Machine-learning estimates, not calculations

* Y(0001) on ZrSi2(001) (C49 structure): estimated r2SCAN+rVV10 (remark: this method has passed no lab check, and failed one on pairs that react) separation work 2.78 J m-2